Surrogate-model predictions

formula & symmetry & system & functional & binding energy of the complex (> 0 is attractive) for Ti_Mo′′ + Cu_i^{•} ⇌ (Ti_Mo–Cu_i)′ [eV] \\
\hline
molybdenite (MoS2) & P6_3/mmc, No. 194 & Mo-site Ti neighboring a Cu interstitial defect & surrogate DFT-HSE06 & 1.11 \\